Machine-learning estimates for possibly hypothetical materials

With ML-r2SCAN+rVV10, we obtain for amorphous Hf62Ti30Si8 oxide (remark: a learned potential made the glass) a formation energy per atom (E_form) of -3.5 eV per atom.
With ML-r2SCAN meta-GGA, we obtain for an isolated Al solute atom in Th (P6/mmm, hexagonal) a solution energy referenced to the solute's elemental chemical potential of -0.5 eV.
Calculations on KMnGeF5 (I4/mmm, tetragonal) with ML-r2SCAN+U yield a m_h* of 2.9 m_0.
With ML-RPBE, we obtain for the (01-18) surface of Y3MgSc4 (R-3m) a nitrogen adsorption energy calculated with the RPBE functional of -3.3 eV.
Calculations on Sc2WN4 (Imma, orthorhombic) with ML-r2SCAN+rVV10 yield a shear modulus of elasticity of 106 GPa.
Calculations on Vac_N^{×} in Zr8Nb28VN36 (Pmma, orthorhombic) (N-rich) with ML-r2SCAN meta-GGA yield an E_f of 0.9 eV.
Calculations on Ag4InF7 (P-1, triclinic) with ML-PBEsol+U (remark: without LO-TO splitting) yield an ω_max(Γ) of 497 cm^-1.
With ML-r2SCAN meta-GGA, we obtain for In12Sn3Sb (P4/mmm, tetragonal) a bulk modulus B of 42 GPa.